Estimates, from a fitted model

The ML-estimated a lattice parameter of Zn₅GaInTe₈ (F-43m) is 6.85 Å at ambient temperature.